Compound & Space group & Method & Clamped-ion permittivity ε$_∞$ computed with the r2SCAN functional \\
\hline
C$_2$H$_6$N$_8$O$_5$ & No. 156 & ML-r2SCAN & 2.70 \\